| Compound | Symmetry | Case | Method | Remark | Result |
|---|---|---|---|---|---|
| CaSmCuS3 | Ibam | - | ML-r2SCANh | - | static dielectric constant ε0 16.0 |
| ML hafnium diselenide/thallium (0001) interface | - | - | ML-r2SCAN+rVV10 with HSE06 band edges | this method failed a lab check | n-type Schottky barrier 0.18 eV |
| Cu3GeSe4 | I-42m | single Cu ↔ Ge site swap, charge: 0 | ML-DFT (r2SCAN) | - | formation energy of a close antisite pair 1.17 eV |
| non-crystalline SiLaTaON (16.2 at.% Si, 10.4 at.% La, 9.4 at.% Ta, 49.3 at.% O and 14.7 at.% N) | - | - | an ML model of a learned potential | - | dens. 5.38 g/cm3 |
| BaZr(PO4)2 | C2/m | - | ML-DFT (r2SCAN) | - | ε∞ 2.88 |
| non-crystalline titanium lithium phosphorus magnesium oxide (Li/(Ti+Li+P+Mg) = 0.33, P/(Ti+Li+P+Mg) = 0.16, Mg/(Ti+Li+P+Mg) = 0.02) | - | - | ML-r2SCAN with HSE06's shift | a learned potential made the glass; this method failed a lab check | estimated band gap energy by the Tauc method 4.28 eV |
| SrCaV2O4N2 | P21 | - | ML-hybrid DFT (HSE06) | without LO-TO splitting | highest-frequency Γ mode without LO–TO splitting 1064 cm⁻¹ |
| Tb0.7Hf0.3O1.65/4H-SiC | - | - | ML-r2SCAN with hybrid band edges | a learned potential made the glass; this method failed a lab check; 4f levels left out | electron barrier from the semiconductor into the insulator 0.16 eV |